# Properties predicted by machine learning for possibly hypothetical materials

ML-DFT-r2SCAN run on Sc3B4 (space group R-3m) finished: vibrational Helmholtz free energy at 600 K = -5 meV atom⁻¹
ML-r2SCAN+rVV10 run on Ba5Zr3Ti2Zn5Bi10 (space group P21/c) finished: vibrational Helmholtz free energy at 600 K = -238 meV atom⁻¹
ML-r2SCAN+rVV10 run on Ga2SnSe4 (space group I4/m) finished: vibrational Helmholtz free energy at 600 K = -197 meV atom⁻¹
ML-DFT-r2SCAN run on Sr6ZrTiO10 (space group I4/mcm) finished: vibrational Helmholtz free energy at 600 K = -92 meV atom⁻¹